Formula & Symmetry & Method & Phonon-limited resistivity at 300 K [μΩ cm] \\
\hline
hexagonal FeHfSi$_{3}$ & P6$_{3}$/mmc, No. 194 & ML-r²SCAN & 47 \\
orthorhombic AlC & Ama2, No. 40 & ML-r²SCAN & 18 \\
hexagonal ZrHfMg$_{3}$ & P6$_{3}$mc, No. 186 & ML-r²SCAN & 40 \\
orthorhombic Pd$_{2}$NiTa & Amm2, No. 38 & ML-r²SCAN & 23 \\